# Surrogate-model predictions for known or invented materials (not calculations)

ML-DFT (r2SCAN) run on AuNi2Mg3La3 (space group P-62m) finished: bulk modulus = 59 GPa